SiC(110) [F-43m] covered by hexagonal PtSb(10-10) by ML-r2SCAN+rVV10 (remark: this method failed a lab check) -> work of separation 1.84 J/m²
monoclinic ZrTe3(001) covered by tetragonal CdAs2(100) by ML-r2SCAN+rVV10 (remark: this method failed a lab check) -> work of separation 0.35 J/m²
cubic PbTe(110) covered by zinc-blende BeTe(110) by ML-r2SCAN+rVV10 (remark: this method failed a lab check) -> work of separation 0.36 J/m²
tetragonal BiOF(001) covered by cubic RuAl(110) by ML-r2SCAN+rVV10 (remark: this method failed a lab check) -> work of separation 0.78 J/m²
cubic IrP3(100) covered by tetragonal GeO2(100) by ML-r2SCAN+rVV10 (remark: this method failed a lab check) -> work of separation 0.94 J/m²
P41212 SiO2(100) on Fm-3m Rb2SnCl6(110), fit 2 by ML-r2SCAN+rVV10 (remark: this method failed a lab check) -> work of separation 1.12 J/m²
Fm-3m ScS(100) on P63mc ZnO(10-10) by ML-r2SCAN+rVV10 (remark: this method failed a lab check) -> work of separation 1.45 J/m²
kesterite Cu2ZnSnS4(100) covered by cubic CaF2(110) by ML-r2SCAN+rVV10 (remark: this method failed a lab check) -> work of separation 0.19 J/m²